Co$_{2}$PO$_{5}$ [C2/c] (temp. 300 K) was studied in ML-r2SCAN+U, where its lattice component of thermal diffusivity equals 2.0 mm²/s.
Within ML-r²SCAN, calcium gallium iodide (CaGa$_{2}$I$_{8}$) [C2/m] is found to have a r2SCAN gap without SOC of 2.4 eV.
Within ML-r2SCAN+rVV10, the (100) facet of barium holmium indium sulfide (Ba$_{2}$HoInS$_{5}$) [Cmc2$_{1}$] is found to have an E$_{SS}$ − E$_{V}$ (filled surface states) of 0.27 eV.
Ca6Sc4Ga7Ag5Rh [Cm] was studied in ML-r²SCAN, where its incompressibility K equals 61 GPa.